Read every value below as a machine-learned estimate of what the stated method would give, not as a calculation or measurement. Some random noise has been added.

Q: What is the surrogate HSE06 Eb for neutral defects (> 0 is attractive) for an Y substitutional on Ti next to a Nb substitutional on Ti (Y_Ti–Nb_Ti) in rutile titanium(IV) oxide (#136)? A: about 2.6 eV.
What does surrogate HSE06 give for the binding energy (positive if they attract) (between neutral defects) of the vacancy-platinum pair (v_Ga–Pt_i) in CuAu-I ordered InGaAs2 (ordered alloy structure)? 2.9 eV.
In the case of a defect pair of a Ta interstitial and a Pd interstitial in bixbyite In2O3 (Ia-3), the binding energy (energy cost of separating the pair) for neutral defects from surrogate HSE06 is 1.92 eV.
Q: What is the surrogate HSE06 binding energy (neutral pair from neutral constituents, positive if bound) for the W–Ni complex (Wᵢ–Niᵢ) in wurtzite aluminum nitride (P6₃mc, No. 186)? A: 2.45 eV.
Q: What is the surrogate HSE06 association energy (energy released on pairing, with all species neutral) for the nearest-neighbour configuration of substitutional Ti on the Mo site and a single Sb atom replacing Se in ML MoSe2? A: about 0.85 eV.
Here the association energy (isolated defects minus complex) for neutral defects for interstitial Cl next to interstitial Fe in tetragonal SrTiO3 (I4/mcm) is given by surrogate HSE06 as 3.17 eV.
In the case of a pair made of carbon in an interstitial position and hydrogen in an interstitial position in zincblende aluminum arsenide (No. 216), the binding energy of the complex (neutral defects, energy released on pairing) from surrogate HSE06 is 3.7 eV.
The binding energy (positive if they attract) (between neutral defects) for the oxygen-zirconium pair (O_As–Zr_Ga) in zinc-blende gallium(III) arsenide (F-43m), according to surrogate HSE06, is 1.4 eV.
Result for the lithium-manganese pair (Li_Sn–Mn_i) in α-SnO, surrogate HSE06 level, binding energy Eb for neutral pair from neutral constituents (positive means attraction): about 0.4 eV.
The short answer is that the surrogate HSE06 E<sub>b</sub> (isolated defects minus complex) for neutral defects for interstitial Al next to interstitial W in β-Ga2O3 (C2/m) is about -0.4 eV.
The association energy (isolated defects minus complex) for neutral defects for a H–Sc defect pair (H_i–Sc_i) in baddeleyite (ZrO2), according to surrogate HSE06, is 0.4 eV.
Question: For a complex of a B interstitial and a Cu interstitial in rhombohedral AlLaO3 (R-3c), what is the pair binding energy (neutral pair from neutral constituents, > 0 is attractive) in surrogate HSE06? Answer: 0.8 eV.
When B$_\text{i}$-La$_\text{Ga}$ in wurtzite GaN is treated with surrogate HSE06, the binding energy (neutral pair from neutral constituents, positive means attraction) is 0.8 eV.
